corundum-structured Al2O3 (0001)–Al3Sc (111) interface by ML-r2SCAN+rVV10 with HSE06 band edges -> electron Schottky barrier 4.61 eV
RbV2InSe3Cl6 in P2_1/m, #11, calculated at 300 K by ML-r2SCAN+U+rVV10 -> lattice contribution to thermal conductivity in the isotopically pure limit 0.55 W/m·K
LaNiPtO6 in P-31c by ML-DFT-HSE06 -> estimated energy band gap 0.62 eV
Sn4BiSb2 in P4332 by ML-r2SCAN+rVV10 -> ΔE_f 0.05 eV/atom
TlTaF6 in R-3m by ML-DFT-r2SCAN -> static dielectric constant 12.0
Ti2Ta2O9 (001) in P2/m, #10 by ML-DFT-r2SCAN -> surface energy γ 0.64 J m-2
CrPd9P2 in P4/mmm, #123 by ML-DFT-r2SCAN -> estimated energy band gap 0.00 eV
HfNb2Ga4 in I4/mmm, neutral Ga vacancy, Ga-rich by ML-DFT-r2SCAN -> formation energy 2.20 eV
Cs2Pd2USe4 in C2/m by ML-r2SCAN+rVV10 -> modulus of rigidity 16.3 GPa
PtTe/1L-HfSe2 contact by ML-r2SCAN+rVV10 with HSE06 band edges (remark: this method failed a lab check) -> electron Schottky barrier 0.26 eV
CuIn (311) in Fd-3m, #227 by ML-DFT-r2SCAN -> work function Φ 4.22 eV
Ge0.9375Sn0.0625/Si0.40625Ge0.59375 heterojunction grown on Ge(001) by ML-HSE06 with spin–orbit coupling (remark: this method failed a lab check) -> ΔE_v (first layer relative to the second layer) 0.37 eV
amorphous GeAsTeSe (atomic ratio Ge:As:Te:Se = 14:23:36:27) by ML-r2SCAN with HSE06's shift (remark: a learned potential made the glass; this method failed a lab check) -> estimated optical band gap (Tauc) 0.96 eV
Zn0.1875Cd0.8125Se/AlAs0.125P0.875 heterojunction grown on GaAs(001) by ML-HSE06 with spin–orbit coupling (remark: this method failed a lab check) -> ΔE_c (second layer relative to the first layer) 0.41 eV
Cu2CoSiS4 in I-42m, at 300 K by ML-DFT-r2SCAN -> lattice contribution to thermal conductivity in the isotopically pure limit 9.3 W/m·K
In2BrCl in Pmc21 by ML-r2SCAN+rVV10 -> ΔE_f -0.86 eV/atom